| crystal | symmetry | functional | effective d<sub>33</sub> along the optimum direction [pC/N] |
|---|---|---|---|
| Ti<sub>3</sub>WN<sub>6</sub> | Cmc2<sub>1</sub> | ML-r2SCAN | 6.2 |
| Al<sub>7</sub>S<sub>10</sub> | R32 | ML-r2SCAN+rVV10 and r2SCAN | 1.9 |
| Ga2SiS3 | Pm | ML-r2SCAN | 5.4 |
| ScIn2O5 | Cc | ML-r2SCAN+U and HSE06 | 5.3 |
| Zn<sub>4</sub>MnTe<sub>5</sub> | I-4 | ML-r2SCAN+rVV10 and HSE06 | 0.5 |
| MgSc2NiO6 | P1 | ML-r2SCAN+U and HSE06 | 4.3 |
| GdInTe<sub>3</sub> | R3m | ML-r2SCAN+rVV10 and r2SCAN | 7.7 |
| CuCrTiO<sub>4</sub> | P31m | ML-r2SCAN+U and HSE06 | 7.8 |
| CaTiV<sub>2</sub>O<sub>8</sub> | I-4m2 | ML-r2SCAN | 2.5 |
| MgCdS<sub>2</sub> | Pmc2<sub>1</sub> | ML-r2SCAN | 8.9 |
| Zr<sub>3</sub>MoN<sub>6</sub> | Cmc2<sub>1</sub> | ML-r2SCAN | 2.3 |
| Cu<sub>2</sub>CdGeOS<sub>3</sub> | P4nc | ML-r2SCAN | 6.4 |
| YMg<sub>2</sub>ScO<sub>6</sub> | R3 | ML-r2SCAN | 5.2 |
| BaCsAuGeS<sub>4</sub> | C2 | ML-r2SCAN+rVV10 and r2SCAN | 6.6 |
| Sr<sub>2</sub>FeGa<sub>3</sub>O<sub>8</sub> | P2<sub>1</sub> | ML-r2SCAN+U and HSE06 | 10.4 |
| Ba<sub>8</sub>AgAs<sub>5</sub> | I-4 | ML-r2SCAN+rVV10 and r2SCAN | 5.6 |
| YNbO4 | Pnc2 | ML-r2SCAN | 13.6 |
| TlMnP<sub>3</sub>O<sub>9</sub> | P-6c2 | ML-r2SCAN+U and HSE06 | 1.3 |
| ScPdBi | F-43m | ML-r2SCAN | 1.8 |
| Ba6Nb4Sb2O21 | Cmc21 | ML-r2SCAN | 13.3 |
| Ga<sub>2</sub>AlAs<sub>3</sub> | I-4m2 | ML-r2SCAN+rVV10 and r2SCAN | 1.6 |
| AgBCr<sub>4</sub>S<sub>8</sub> | F-43m | ML-r2SCAN and PBEsol+U | 1.6 |
| LiVTi<sub>2</sub>O<sub>7</sub> | P1 | ML-r2SCAN+U and HSE06 | 21.2 |
| HfZrS<sub>6</sub> | Pm | ML-r2SCAN+rVV10 and r2SCAN | 1.0 |
| Mg<sub>3</sub>Mn<sub>8</sub>CdS<sub>12</sub> | P2<sub>1</sub>2<sub>1</sub>2 | ML-r2SCAN | 2.6 |
| NaCaTiO3(OH) | No. 4 | ML-r2SCAN | 3.2 |
| AlGaSe<sub>3</sub> | Cc | ML-r2SCAN+rVV10 and r2SCAN | 2.8 |
| BaCaRhBi | F-43m | ML-r2SCAN+rVV10 and r2SCAN | 5.5 |
| Ca<sub>4</sub>MnTe<sub>5</sub> | I-4 | ML-r2SCAN+rVV10 and HSE06 | 21.6 |
| terbium aluminum borate (TbAl<sub>3</sub>(BO<sub>3</sub>)<sub>4</sub>) | P1 | ML-r2SCAN+U and HSE06 | 7.0 |
| BaAg<sub>2</sub>TiS<sub>4</sub> | I222 | ML-r2SCAN | 4.8 |
| Sr<sub>3</sub>Fe<sub>3</sub>TaTi<sub>2</sub>O<sub>14</sub> | P321 | ML-r2SCAN+U and HSE06 | 5.5 |